## (101) MgVO3Cl surface in Pnma, #62, from the bulk band edges
ML-r²SCAN+rVV10 results
ionization energy: 8.77 eV

## (100) Sr3In2Fe5As3P2 surface in P212121, #19, from the bulk band edges
ML-hybrid DFT (HSE06) results
ionization energy: 4.18 eV

## zincospiroffite (Zn2Te3O8), (110)-oriented surface, from the bulk band edges
ML-hybrid DFT (HSE06) results
ionization energy: 7.32 eV

## (10-1) BaAgScSe3 surface in P21/m, #11, from the bulk band edges
ML-hybrid DFT (HSE06) results
ionization energy: 3.52 eV

## ZnSnN2 in I4/m, (310) surface, from the bulk band edges
ML-hybrid DFT (HSE06) results
ionization energy: 6.00 eV

## (100) NaErMo2O8 surface in I-4, #82, from the bulk band edges
ML-hybrid DFT (HSE06) results
remark: 4f levels left out
ionization energy: 8.83 eV

## (010) C24H22O4 surface in P-1, #2, from the bulk band edges
ML-DFT (r2SCAN) results
ionization energy: 5.20 eV

## (101) lanthanum pyrosilicate surface in C2/m, #12, from the bulk band edges
ML-hybrid DFT (HSE06) results
ionization energy: 6.94 eV

## (10-14) SrNb2O3(PO4)2 surface in R-3c, #167, from the bulk band edges
ML-DFT (r2SCAN) results
ionization energy: 8.48 eV

## (101) ordered HfPtAl0.5Ga0.5 surface in I-42d, #122, from the bulk band edges
ML-DFT (r2SCAN) results
ionization energy: 4.60 eV

## La2NiO4 in Cmce, (110) surface, from the bulk band edges
ML-DFT (r2SCAN) results
ionization energy: 3.06 eV

## NiTeO4 in Cmcm, (001) surface, from the bulk band edges
ML-hybrid DFT (HSE06) results
ionization energy: 7.39 eV

## (001) lithium zinc niobate surface in P4322, #95, from the bulk band edges
ML-hybrid DFT (HSE06) results
ionization energy: 7.82 eV

## (10-14) Ca3Hf3WN8 surface in R-3m, #166, from the bulk band edges
ML-hybrid DFT (HSE06) results
ionization energy: 4.07 eV

## BaMnSn in P4/nmm, (103) surface, from the bulk band edges
ML-DFT (r2SCAN) results
ionization energy: 3.18 eV

## (0001) Al3PO7 surface in R3m, #160, from the bulk band edges
ML-hybrid DFT (HSE06) results
ionization energy: 9.64 eV

## (0001) barium fluorogermanate surface in R-3, #148, from the bulk band edges
ML-DFT (r2SCAN) results
ionization energy: 9.36 eV

## (130) dialuminium titanium pentaoxide surface in Cmcm, #63, from the bulk band edges
ML-DFT (r2SCAN) results
ionization energy: 7.11 eV

## (111) Rb4CrSiSe5 surface in Pnma, #62, from the bulk band edges
ML-r²SCAN+rVV10 results
ionization energy: 3.01 eV

## (20-1) K4OsO4 surface in C2/m, #12, from the bulk band edges
ML-r²SCAN+rVV10 results
ionization energy: 2.03 eV

## (011) Ca3MgGe2 surface in Ibam, #72, from the bulk band edges
ML-DFT (r2SCAN) results
ionization energy: 3.30 eV

## (211) AgZn2InTe4 surface in I-42m, #121, from the bulk band edges
ML-hybrid DFT (HSE06) results
ionization energy: 5.53 eV

## (101) chalcopyrite magnesium germanium diarsenide surface, from the bulk band edges
ML-hybrid DFT (HSE06) results
ionization energy: 4.74 eV